Surrogate-model predictions

BN (F$\bar{4}$3m), K diffusing interstitially, zinc-blende, 1+ charge state by ML-predicted r2SCAN => migration barrier 1.85 eV
C (Fd-3m), Ti migration by the interstitial mechanism, diamond-cubic, charge +1 by ML-predicted HSE06 => migration barrier 1.91 eV
Co (P6$_{3}$/mmc), Ni–vacancy pair moving on the Co sublattice, hcp by ML-r2SCAN => migration barrier 0.81 eV
CSi (F$\bar{4}$3m), Hf diffusing interstitially, 3C, neutral charge state by surrogate r2SCAN => migration barrier 1.9 eV